{"compound": "hexagonal FeHgSn2", "space_group": "P-6m2, #187", "method": "ML-r²SCAN", "estimated electronic band gap [eV]": 0.00}
{"compound": "AlAs/In0.125Ga0.875As0.8125P0.1875 interface, coherently strained to (001)-oriented GaAs", "method": "ML-HSE06+SOC", "remark": "this method failed a lab check", "conduction-band edge of In0.125Ga0.875As0.8125P0.1875 above that of AlAs [eV]": -0.13}
{"compound": "GaP (001) contacted by ScIr", "method": "ML-r2SCAN with HSE06 band edges", "remark": "this method failed a lab check", "electron injection barrier [eV]": 0.90}
{"compound": "α-Ga2O3 (0001) contacted by NiSi2", "method": "ML-r2SCAN with HSE06 band edges", "remark": "this method failed a lab check", "electron injection barrier [eV]": 0.56}
{"compound": "Ca2SiTe4", "space_group": "Pnma", "system": "Ca migration by the vacancy mechanism, charge: 1, path: the easiest", "method": "ML-HSE06 on a learned potential's paths", "E_mig [eV]": 0.71}
{"compound": "GaSb/MgSe on GaSb(001)", "method": "ML-HSE06+SOC", "remark": "this method failed a lab check", "valence-band edge of GaSb above that of MgSe [eV]": 2.30}
{"compound": "amorphous 34.6Al2O3·46.2SiO2·19.2Y2O3", "method": "ML-HSE06", "remark": "a learned potential made the glass", "estimated band gap Eg including band-tail states [eV]": 5.56}
{"compound": "CaBi2Ta2O9", "space_group": "Cmc21", "system": "La on Ca's site, in the growth that favours it most", "method": "ML-r2SCAN with HSE06 band edges", "remark": "further charges may be stable", "energy of defect formation with the Fermi level at the gap centre [eV]": -0.69}
{"compound": "amorphous Bi0.53Hf0.47O0.612N0.748", "method": "ML-r2SCAN+rVV10", "remark": "a learned potential made the glass", "ρ [g/cm^3]": 9.17}
{"compound": "Sc4GaSbN", "space_group": "Cmcm", "system": "neutral N vacancy, N-rich", "method": "ML-r²SCAN", "defect formation energy [eV]": 4.24}
{"compound": "trigonal Ir2Ti", "space_group": "P-3m1, #164", "system": "(0001) face", "method": "ML-r²SCAN", "surface energy [J/m^2]": 1.78}
{"compound": "monoclinic Ba2NbN3", "space_group": "C2/c, #15", "system": "interstitial Ba", "method": "ML-r2SCAN with HSE06 band edges", "remark": "further charges may be stable", "(0/+1) level relative to the valence band maximum [eV]": 2.49}
{"compound": "monoclinic Tl2ThSe3", "space_group": "P2_1/m, #11", "system": "Tl on the Se site, optimal growth conditions for forming the defect", "method": "ML-r2SCAN+rVV10 with HSE06 band edges", "remark": "further charges may be stable", "energy of defect formation with the Fermi level at the gap centre [eV]": 2.13}
{"compound": "tetragonal AgInS2", "space_group": "I-42d, #122", "system": "(110) face", "method": "ML-r²SCAN", "ionization potential [eV]": 6.07}
{"compound": "Cu2GaBTe4", "space_group": "I-4", "system": "Be on B's site", "method": "ML-r2SCAN with HSE06 band edges", "remark": "further charges may be stable", "(-1/0) level relative to the valence band maximum [eV]": 0.00}
{"compound": "tetragonal LiGaGe2N4", "space_group": "I-42m, #121", "method": "ML-HSE06", "estimated electronic band gap [eV]": 3.43}
{"compound": "InGaN (In fraction 0.25)/Mg0.25Cd0.0625Zn0.6875O interface, coherently strained to (0001)-oriented Mg0.3125Zn0.6875O", "method": "ML-HSE06+SOC", "remark": "this method failed a lab check", "valence-band edge of In0.25Ga0.75N above that of Mg0.25Cd0.0625Zn0.6875O [eV]": 0.36}
{"compound": "amorphous Zr61H25C14 at 1.908 g/cm³", "method": "ML-r2SCAN+rVV10", "remark": "a learned potential made the glass", "energy of formation [eV atom⁻¹]": -0.35}
{"compound": "tetragonal ScGeTaO6", "space_group": "P4_2nm, #102", "system": "(100) face, from the bulk band edges", "method": "ML-r²SCAN", "ionization potential [eV]": 8.13}
{"compound": "rhombohedral H36C9S8N27", "space_group": "R3m, #160", "method": "ML-r2SCAN+rVV10", "shear elastic modulus [GPa]": 8.2}
{"compound": "trigonal Bi4As2Se3", "space_group": "P-3m1, #164", "system": "Br interstitial", "method": "an ML model of the study of a defect (r2SCAN+rVV10, against HSE06's band edges)", "remark": "further charges may be stable", "defect formation enthalpy at mid-gap EF under the growth conditions most favourable to the defect [eV]": 1.68}
{"compound": "monoclinic Y2AgF8", "space_group": "P2_1/c, #14", "method": "ML-r²SCAN", "estimated electronic band gap [eV]": 1.20}
{"compound": "monoclinic Ra2Tb2GdZnAg5S10", "space_group": "Pm, #6", "method": "ML-HSE06", "remark": "4f levels left out", "estimated electronic band gap [eV]": 2.06}
{"compound": "trigonal PrU2O6", "space_group": "P-3m1, #164", "method": "ML-r²SCAN", "B0 [GPa]": 190}
{"compound": "amorphous Ta0.44Si0.37Ti0.11Sc0.08O1.402N0.519", "method": "an ML model of a learned potential", "ρ [g/cm^3]": 5.22}
{"compound": "cubic SnTe (100) covered by cubic SrPd2 (111)", "method": "ML-r2SCAN+rVV10", "remark": "this method failed a lab check", "ideal work of separation (W_sep) [J/m^2]": 1.51}
{"compound": "Na2TiSb2S6", "space_group": "C2/m", "method": "ML-HSE06", "estimated electronic band gap [eV]": 0.99}
{"compound": "hexagonal Ca2FePdSe6", "space_group": "P-6m2, #187", "method": "ML-HSE06", "estimated electronic band gap [eV]": 0.00}
{"compound": "tetragonal MnAu3Zn4", "space_group": "I4/mmm, #139", "system": "interstitial Au diffusion, path: the easiest", "method": "ML-r2SCAN on a learned potential's paths", "E_mig [eV]": 0.19}
{"compound": "amorphous Ge6Si21Se73", "method": "ML-r2SCAN+rVV10", "remark": "a learned potential made the glass", "ρ [g/cm^3]": 3.57}
{"compound": "ZrB", "space_group": "Fm-3m", "system": "(331) surface", "method": "ML-r²SCAN", "work function φ [eV]": 3.40}
{"compound": "I41/amd YSi2(001) on I4/mmm XeF2(110), fit 3", "method": "ML-r2SCAN+rVV10", "remark": "this method failed a lab check", "ideal work of separation (W_sep) [J/m^2]": 2.92}